This document contains no calculations or measurements, only machine-learned estimates of what each named method would give. Some random noise has been added.

Next is the nearest-neighbour configuration of the Mn-on-B substitution and As substituting for N in cubic BN, where surrogate HSE06 puts the pair binding strength (energy by which the neutral pair lies below its separate neutral constituents) at about 0.7 eV.
Method: surrogate r2SCAN+rVV10; property: work of separation; structure: W(110) on C-ended ζ-Fe2N-type W2C(110) with 7.5 atoms of S per square nanometre where the two meet (remark: this method has passed no lab check, and failed one on pairs that react); value: about 1.0 J/m2.
At the surrogate HSE06 level, the defect-pair binding energy for SiGe, ordered as zinc blende (the real alloy is random) containing B on the Si sublattice and Co on the Ge sublattice as nearest neighbours (remark: all defects neutral) is 0.0 eV.
Density functional theory with surrogate HSE06 puts the pair binding energy (energy of the isolated neutral defects minus that of the neutral pair) for a single vanadium atom replacing La as a nearest neighbour of Cd on the La sublattice in La2O3 (P-3m1) at 4.3 eV.
In the surrogate r2SCAN+rVV10 description of the Au(001)/rock salt-type VN(110) junction incorporating Zr at a dose of 1.1e15 cm^-2 (remark: this method has passed no lab check, and failed one on pairs that react), the relaxed separation energy per unit area is about 4.58 J/m2.
Note that the surrogate r2SCAN+rVV10 work of separation for Au(001) deposited over C at 11.4 atoms per nm² on C-ended WC(0001) (tungsten carbide structure) (remark: this method has passed no lab check, and failed one on pairs that react) is about 0.4 J/m2.
The surrogate r2SCAN functional places the segregation energy (best interface site versus semiconductor bulk, negative values favour pile-up) for interstitial Fe at the Si(110) face beneath a layer of W (bcc) (remark: an idealized interface) at about -2.2 eV.
The dopant segregation energy (positive if the dopant prefers the semiconductor interior to every interface site) obtained with surrogate r2SCAN for the Co_i defect at the amorphous Ti0.8B0.2O1.63N0.18/SiGe(001) interface (remark: an idealized interface; a learned potential made the glass) is -0.6 eV.
Note on the nearest-neighbour pair of one vanadium atom in place of a host Ge atom and a single Zr interstitial in SiGe, ordered as zinc blende (the real alloy is random): neutral-pair binding energy (positive when the pair is more stable than its separate neutral parts) with surrogate HSE06 is about 1.6 eV.
Our surrogate HSE06 estimate of the pairwise binding energy for a pair of adjacent defects in bulk 2H-WS2 comprising Ga substituting for W and an extra Li atom between lattice sites (remark: all defects neutral) is about 1.6 eV.
The predicted relaxed work of separation for Bi(0001)/Ti-ended aluminium diboride-type TiB2(0001) with 9.5 F atoms per square nanometre between film and substrate (remark: this method has passed no lab check, and failed one on pairs that react), using surrogate r2SCAN+rVV10, is about 0.3 J/m².
